These notes report only estimates from a machine-learned model of what the named methods would give, not calculations or measurements. Some random noise has been added.

Modelling PtGe on Si(111) with an extra Cl atom between lattice sites at the interface (remark: an idealized interface) with ML-predicted r2SCAN, one finds that the segregation energy (energy change on moving the dopant from inside the semiconductor to its most stable interface site) is -2.63 eV.
Going by ML-predicted r2SCAN, the best-site segregation energy for an interstitial S atom placed at the NbSi2-on-SiGe(110) interface (remark: an idealized interface) should be -2.15 eV.
Checked the ML-predicted r2SCAN bulk-to-interface segregation energy for a single Pt interstitial sitting between the PdGa5 film and the Si(001) surface (remark: an idealized interface) and got -3.0 eV.
For Zn on the Ge sublattice at the junction of TiAl2 (relaxed from COD 1528043) and Ge(001) (remark: an idealized interface), the ML-predicted r2SCAN interfacial segregation energy is -1.6 eV.
